Machine-learning estimates, not calculations

Crystal, Theory, Remark, Ideal work of separation (W_sep) [J m-2]
AuSn(10-10)/CaMg2As2(0001) stack, surrogate r2SCAN+rVV10, this method failed a lab check: work of separation, 0.86
LiCoO2(0001)/RbTbSe2(10-14) stack, surrogate r2SCAN+rVV10, -, 0.86
Ta2GaC(0001)/Cu3Sn(001) stack, surrogate r2SCAN+rVV10, -, 3.67
TaNi2(110)/HfN(100) stack, surrogate r2SCAN+rVV10, -, 3.23
In(001)/YOF(0001) stack, surrogate r2SCAN+rVV10, this method failed a lab check: work of separation, 0.28
ScNi2(111)/Mo2GaC(0001) stack, surrogate r2SCAN+rVV10, -, 4.96
I4/mmm WSi2(110) on P63/mmc Nb4AlC3(0001), surrogate r2SCAN+rVV10, -, 4.74
Ti(10-11)/NaCl(100) stack, surrogate r2SCAN+rVV10, this method failed a lab check: work of separation, 0.59
Pm-3m NdZn(110) on I-42d CuGaTe2(110), surrogate r2SCAN+rVV10, this method failed a lab check: work of separation, 1.58
AlN(11-20)/ZnPdF6(01-12) stack, surrogate r2SCAN+rVV10, -, 2.59
R3m InSe(0001) on P-3m1 Ac2O3(0001), surrogate r2SCAN+rVV10, -, 0.82
Ga2AsP(001) [zincblende (100)]/RuS2(100) stack, surrogate r2SCAN+rVV10, -, 1.51